These calculated values have been blurred a little, so none is exact.

Entry for a (20-21) GB in Ru interstitially doped with O at positions 1 and 2: approximate r2SCAN (VASP, on a learned potential's structure, coarse mesh) segregation energy per defect = -1.25 eV.
The segregation energy per defect that approximate r2SCAN (VASP, on a learned potential's structure, coarse mesh) assigns to a Σ5(310) copper grain boundary with co-segregated interstitial sulfur (site 1) and interstitial oxygen (site 2) is -1.37 eV.
Using approximate r²SCAN, we find that the segregation energy per defect for the Σ11(332) molybdenum grain boundary with the atom at its largest-volume site removed is -3.14 eV.
This section concerns a Σ11(113) iridium boundary with its compressed lattice site occupied by Si solute, whose segregation energy per defect in approximate r2SCAN (Ansatz, on a learned potential's structure, grain ang: 16, mesh ang: 40, relaxed ang: 11) is -0.6 eV.
Applied to the Cu Σ19(331) GB with S substituting for Cu at the open site in the 2× supercell, approximate r2SCAN (Ansatz, relaxing) gives the segregation energy per defect as about -0.7 eV.
For a Σ11(113) grain boundary in Cu with substitutional S at the loose site in a 3-fold supercell, the segregation energy per defect expected from approximate r²SCAN is about -0.1 eV.
In approximate r²SCAN, the segregation energy per defect associated with a Σ3(112) grain boundary in W with F at interstitial site 1, Si at interstitial site 3 and substitutional P at the compressed site, in a 3-fold supercell is -0.11 eV.
According to approximate LDA (Quantum ESPRESSO, on a learned potential's structure), the segregation energy per defect for a Σ11(113) GB in Mo with interstitial C at site 1 equals -2.97 eV.
The approximate r²SCAN functional places the segregation energy per defect for Rh Σ5(210) GB + B_i (site 1) + Si_Rh (loose site) at -1.04 eV.
The segregation energy per defect that approximate r²SCAN assigns to a Σ5(310) grain boundary in Mo with O in hole 1 and C in hole 3 and C for its tight atom is -1.9 eV.
Result for a (10-13) GB in Ru interstitially doped with S at positions 1 and 3, approximate r²SCAN level, segregation energy per defect: -1.36 eV.
Property: segregation energy per defect; system: a Σ27(115) grain boundary in Cu with substitutional O at the loose site (3-fold supercell); approximate r2SCAN (Ansatz, on a learned potential's structure, coarse mesh) value: -0.02 eV.
The approximate r²SCAN result for the segregation energy per defect of a Σ = 5 (310) boundary in copper containing sulfur in interstitial void 2 is -0.90 eV.
For a (10-15) grain boundary in Ru with C in hole 1, we find the approximate r²SCAN segregation energy per defect to be -1.8 eV.
This section concerns a (21-30) grain boundary in Ru with interstitial C at site 2, whose segregation energy per defect in approximate r²SCAN is -1.02 eV.
Going by approximate r²SCAN, the segregation energy per defect for a Σ3(112) grain boundary in Ir with B at interstitial site 1 should be -1.51 eV.
Approximate r2SCAN (Ansatz, on a learned potential's structure, coarse mesh, spin orbit: True) segregation energy per defect for a Σ9(114) grain boundary in W (structure 2) with Cl at both interstitial site 2 and the spacious substitutional site: about -3.1 eV.
